Surrogate-model predictions

compound, theory, remark, work of separation W_sep [J/m2]
film of hexagonal ruthenium (10-11) on L12 NbIr3 (111), ML-r2SCAN+rVV10, -, 5.86
Pmmn CuTe(001) on I4/mmm Na2HgO2(001), ML-r2SCAN+rVV10, this method failed a lab check: work of separation, 0.23
CuAu (101) on yttrium tantalate (010), ML-r2SCAN+rVV10, this method failed a lab check: a work of adhesion's change between two substrates, 0.69
P6/mmm MgB2(10-11) on R-3m RbHoO2(0001), ML-r2SCAN+rVV10, this method failed a lab check: work of separation, 0.35